Estimated by a model fitted to DFT

estimated r²SCAN+rVV10 predicts that the Im-3m V (110)/C2/m Nb2Se (001) interface has a work of separation of 2.89 J/m².
estimated r²SCAN+rVV10 predicts that the P3121 BeF2 (10-11)/I4/mmm Na2HgO2 (110) interface has a work of separation of 1.31 J/m².
estimated r²SCAN+rVV10 gives the I41md NbAs (103)/Immm Nb3B4 (001) interface a work of separation of 3.8 J/m².
estimated r²SCAN+rVV10 predicts that the Fd-3m PrPt2 (100)/P-3m1 Co2AlSi2 (01-11) interface has a work of separation of 3.15 J/m².
estimated r²SCAN+rVV10 predicts that Os(0001) on MoSi2(101) (molybdenum disilicide structure) (remark: this method has passed no lab check, and failed one on pairs that react) has a work of separation of 4.75 J/m².
estimated r²SCAN+rVV10 predicts that R-3m Bi(0001) on P6/mmm ThNi2(0001) has a work of separation of 1.94 J/m².
estimated r²SCAN+rVV10 predicts that the P4/mmm PdHg (110)/Pmn21 WTe2 (001) interface has a work of separation of 0.68 J/m².
estimated r²SCAN+rVV10 predicts that Pm-3m FeRh(100) on Im-3 IrP3(100) (remark: this method failed a lab check: work of separation) has a work of separation of 4.15 J/m².